Surrogate-model predictions

crystal & space group & system & method & remark & result \\
\hline
wurtzite AlN & P63mc & Al on N's site next to interstitial Cr & ML-predicted DFT-HSE06 & shallow levels aren't counted & transition level above valence band (+6/+5) 0.65 eV \\
baddeleyite-type HfO2 & - & potassium at an interstitial site next to fluorine on the oxygen site (K_i–F_O) & ML-predicted DFT-HSE06 & shallow levels aren't counted & transition level above valence band (0/-2) 5.61 eV \\
sinoite (Si2N2O) & - & vanadium at an interstitial site next to a silicon self-interstitial & surrogate DFT-HSE06 & shallow levels aren't counted & transition level above valence band (+2/+1) 2.05 eV \\
beta-Ga2O3 & C2/m & interstitial Be next to interstitial O & ML-estimated DFT-HSE06 & shallow levels aren't counted & transition level above valence band (+2/0) 2.06 eV \\